Estimated by a model fitted to DFT

crystal  symmetry  system  method  remark  result
monoclinic ZrO2  P21/c  Sr on Zr's site next to Te on O's site  surrogate DFT-HSE06  shallow levels aren't counted  ε(2+/4+) − Ev 1.22 eV
4H-SiC  P6₃mc, No. 186  Ge-Ti pair (Ge_C–Ti_Si)  surrogate DFT-HSE06  shallow levels aren't counted  ε(0/+) − Ev 0.56 eV